Learned estimates of DFT results (not calculations).

1L α-In₂Se₃ (tetrahedral In down)/VTe₂ interface by ML-r2SCAN+rVV10 → work of adhesion W_adh for rigid separation 0.24 J/m^2
Ti₄NbS₈ [R-3m, no. 166] by ML-r²SCAN → ħω_p 2.84 eV
Cu₂Ir [R-3m, no. 166] by ML-r²SCAN → incompressibility 219 GPa
Ba2LaCu5S6 [C2/m], interstitial H by ML-r2SCAN+rVV10 with HSE06 band edges (remark: further charges may be stable) → transition level ε(0/+1) measured from the VBM 0.89 eV
Sr₅Ga₆Ni₅Sn₄ [Cmcm, no. 63] by ML-PBEsol with spin–orbit coupling → intrinsic resistivity at 300 K 60 uOhm cm
C3H3BrN2 [P21/c] by ML-r2SCAN, quasi-harmonic to first order → average linear CTE at room temperature (r2SCAN) 25.6 10⁻⁶/K
ZnTiO₃ [R-3, no. 148] by ML-r²SCAN → incompressibility 190 GPa
Zn₂PdAgO₄ [P2/m, no. 10], (20-1) surface by ML-r²SCAN → γ_surf 0.94 J/m^2
Ag₂BaSnS₄(001) [I222]/InTaO₄(010) [P2/c] junction by ML-r2SCAN+rVV10 with HSE06 band edges → ΔEv (Ag₂BaSnS₄ relative to InTaO₄) 2.78 eV
Ba solute in hcp Co at 600 K by ML-r²SCAN → free energy change per solute atom on segregation from the bulk to grain boundaries -2.06 eV
CaMoO4 [I41/a], Nb on Mo's site by ML-HSE06 (remark: further charges may be stable) → transition level ε(0/+1) measured from the VBM 1.27 eV
NdAsS [Pnma] by ML-r²SCAN → ħω_p 1.00 eV
Y2CoNi2 [Immm] by ML-r²SCAN → ħω_p 2.86 eV
BaB2Se6 [Cmce], neutral B vacancy, B-rich by ML-r²SCAN → E_f 2.12 eV
Ta₅Pt₄B₂ [Cmmm, no. 65], (111) surface by ML-r²SCAN → vacuum work function 4.47 eV
BaDyCuTe₃ [P-1, no. 2] by ML-r2SCAN+rVV10 → effective mass of holes 0.51 m0
ZnTe(100) [F-43m]/La₄O₄Se₃(100) [Amm2] junction by ML-r2SCAN+rVV10 with HSE06 band edges → ΔEv (ZnTe relative to La₄O₄Se₃) 1.14 eV
CsScGeS₄ [I222, no. 23] by ML-r²SCAN → electronic dielectric permittivity εel (r2SCAN meta-GGA) 3.99
Hg₂GeTe₄ [I-4, no. 82] by ML-r2SCAN and r2SCAN+rVV10 → static relative permittivity 20.2
ZnGeAs₂(100) [I-42d]/SnO₂(110) [P4₂/mnm] junction by ML-r2SCAN+rVV10 with HSE06 band edges → ΔEv (ZnGeAs₂ relative to SnO₂) 3.08 eV
ZnAl₂S₄ [I-4, no. 82], (110) surface by ML-r2SCAN+rVV10 → γ_surf 0.88 J/m^2
Fm-3m PbF2(110) on P-4m2 AlGaAs2(100) [zincblende (110)] by ML-r2SCAN+rVV10 (remark: this method failed a lab check) → interface separation energy 1.50 J/m^2
Cu(111)/MgF₂(101) (rutile structure) interface by ML-r2SCAN+rVV10 (remark: this method failed a lab check) → work of interfacial separation per unit area 0.49 J/m^2
PuNi(PO₄)₂ [P-3m1, no. 164] by ML-r2SCAN+U → electron effective mass m* 15.9 m0